Estimated by a model fitted to DFT

ML-r2SCAN+rVV10 gives a Ga (010) coating on Mo2B (101) (CuAl2 structure) (remark: this method has passed no lab check, and failed one on pairs that react) an ideal work of separation of 3.56 J m-2.
ML-r2SCAN+rVV10 gives tetragonal YSi2 (001) deposited on tetragonal Cu2ZnGeS4 (001) (remark: this method failed a lab check: work of separation) an ideal work of separation of 0.95 J m-2.
ML-r2SCAN+rVV10 gives P63/mmc PtSn(10-10) on R-3m NaYS2(10-14) (remark: this method failed a lab check: work of separation) an ideal work of separation of 0.75 J m-2.
ML-r2SCAN+rVV10 gives tetragonal FePt (100) deposited on orthorhombic CaTiO3 (010) (remark: this method failed a lab check: work of separation) an ideal work of separation of 2.25 J m-2.